These calculated values have been blurred a little, so none is exact.

The entry for tellurium replacing germanium or silicon at the interface of Si0.5Ge0.5 grown on (001)-oriented germanium (impurity sheet density 1.55×10¹⁴ cm⁻²) (remark: the alloy is an ordered stand-in) records the approximate r2SCAN E(Ge site, 3rd atomic layer of Ge) − E(main interface site) as about 0.12 eV.
The short answer is that the approximate r2SCAN activation barrier for 3D migration (upper bound) for W interstitial migration in monoclinic ZrO2 (P21/c, #14, q=+2) is about 2.93 eV.
For the work of separation with slabs frozen at the interface geometry for crystalline HfTaC2/a-Al2O3 (remark: a learned potential made the glass), the approximate r2SCAN value is about 1.68 J m-2.
Here the (0/+) charge transition level above the VBM for C on Si's site next to a vacancy of Ge in zinc-blende SiGe (F-43m, an ordered alloy) (remark: C_Si–v_Ge(+1) can rearrange into a lower defect; C_Si–v_Ge(0) can rearrange into a lower defect; at or just beyond a band edge in HSE06) is given by approximate HSE06 as -0.2 eV.
Applied to F on O's site next to Fe on Ga's site in beta-Ga2O3 (C2/m), approximate HSE06 gives the (0/+) charge transition level below the CBM as 0.77 eV.
Applied to vanadium interstitial migration in bulk 2H-WS2 (P63/mmc, #194, q=+2, unpaired electrons: 3) (remark: r2SCAN's barrier changed by -0.15 eV from the smaller supercell to the larger, so it may not be converged in the cell's size), approximate r2SCAN gives the migration energy in the (0 0 1) plane as about 1.2 eV.
Approximate HSE06 puts the association energy (neutral pair from neutral constituents, positive means attraction) for a substitutional C impurity at the As site neighboring a substitutional Zn impurity at the Ga site in zinc-blende GaAs (F-43m, #216) at -0.01 eV.
The approximate HSE06 number for the (0/+) charge transition level below the CBM of a substitutional B impurity at the Mg site neighboring a substitutional Li impurity at the Mg site in periclase (MgO) is 6.73 eV.
System: an O vacancy defect neighboring an interstitial H atom in monoclinic HfO2 (remark: the atom fills the vacancy); functional: approximate HSE06; association energy (neutral pair from neutral constituents, positive means attraction): about 3.28 eV.
For N in place of Ge or Si at the interface of Ge on Si0.25Ge0.75(001) (1.59×10¹⁴ per cm²) (remark: another sort of site lies lower; the alloy is an ordered stand-in), approximate HSE06 gives the segregation energy from bulk Si0.25Ge0.75 as about 0.0 eV.
